intermetallic Ba2InBi2 (P4/mbm, no. 127) / ML-DFT-r2SCAN / cohesive energy including spin-orbit coupling 2.9 eV per atom
zinc telluride ZnTe2 (C2/m, no. 12) / ML-r2SCAN+rVV10 / intensity reflection coefficient at 450 nm 44 %